{"compound": "LiVS2", "space_group": "R-3m", "method": "ML-r2SCAN", "estimated bandgap [eV]": 0.08}
{"compound": "NbInO4(10-12) slab", "space_group": "P3121", "method": "ML-r2SCAN", "fluorine adsorption energy calculated with the r²SCAN functional [eV]": 0.91}